# Learned estimates of DFT results for possibly hypothetical materials (not calculations)

Ba4CuO5 (space group I4/m) / ML-HSE06 / energy of formation -2.1 eV per atom
Sr5PdAu2 (space group I4/mcm) / ML-r2SCAN / energy of formation -0.6 eV per atom
Li3Ho3W2O12 (space group Ia-3d) / ML-r2SCAN / energy of formation -3.0 eV per atom
NaLiZn2As2 (space group I-42d) / ML-r²SCANh / energy of formation -0.6 eV per atom
Al3GaAg4Au14 (space group Imm2) / ML-r2SCAN / energy of formation -0.2 eV per atom
YAu2In4 (space group Pnma) / ML-r2SCAN / energy of formation -0.5 eV per atom
KAu3Al (space group Cmcm) / ML-r2SCAN / energy of formation -0.4 eV per atom
ZnFe7Si4O16 (space group Pc) / ML-r²SCAN+U / energy of formation -2.2 eV per atom
NaBe2Fe2Ge3B3 (space group C2/m) / ML-r2SCAN / energy of formation 0.0 eV per atom
Ir3Ru4Pt15Rh8 (space group P4/mmm) / ML-r2SCAN / energy of formation 0.0 eV per atom
SrNd2Se4 (space group I-42d) / ML-r²SCAN+rVV10 / energy of formation -2.3 eV per atom
Na3Ti2O5 (space group R-3m) / ML-r²SCAN+U / energy of formation -2.7 eV per atom
Ba2Zn3Al4As (space group P-4m2) / ML-r2SCAN / energy of formation -0.4 eV per atom
Cs2NaAgTe2 (space group Pccm) / ML-HSE06+D3 / energy of formation -0.9 eV per atom
Co5AlSi2 (space group Pbam) / ML-r2SCAN / energy of formation -0.3 eV per atom
Sr2Pd4AuGa3 (space group P-4m2) / ML-r2SCAN / energy of formation -0.7 eV per atom